Learned estimates of DFT results for materials that may not exist:

ML-r²SCAN predicts that non-crystalline hafnium silicon oxynitride (Si/(Hf+Si) = 0.3, N/(N+O) = 0.37) (remark: a learned potential made the glass) has a static relative permittivity ε_r of 17. ML-r²SCAN gives amorphous Sn46Ta36Zn10Ga8 oxide (remark: a learned potential made the glass) a static relative permittivity ε_r of 16. ML-r²SCAN predicts that amorphous S81Ta11Mg8 oxide (remark: a learned potential made the glass) has a static relative permittivity ε_r of 6.8. ML-r²SCAN predicts that amorphous Si87Al13 oxynitride with 45% N (remark: a learned potential made the glass) has a static relative permittivity ε_r of 6.4. ML-r²SCAN gives non-crystalline As0.27Sb0.11Te0.62 (remark: a learned potential made the glass) a static relative permittivity ε_r of 33. ML-r²SCAN predicts that amorphous Si66Cu34 oxide (remark: a learned potential made the glass) has a static relative permittivity ε_r of 5.4. ML-r²SCAN predicts that amorphous Mg54S46 oxide (remark: a learned potential made the glass) has a static relative permittivity ε_r of 6.7. ML-r²SCAN gives non-crystalline Hf0.56Ba0.44O1.56 (remark: a learned potential made the glass) a static relative permittivity ε_r of 16.